Learned estimates of DFT results for materials that may not exist (not calculations)

We ran ML-r2SCAN with HSE06 band edges on Cu replacing Zr in Sr$_7$Zr(BO$_3$)$_6$ (R-3, #148) (under the most favorable growth conditions for the defect) (remark: further charges may be stable) and found that its ΔH$_f$ (E$_F$ = E$_{VBM}$ + E$_g$/2) is -0.29 eV.
We ran ML-HSE on C$_{26}$H$_{26}$Cu$_2$N$_8$O$_8$ (P-1, #2) and found that its estimated bandgap is 3.39 eV.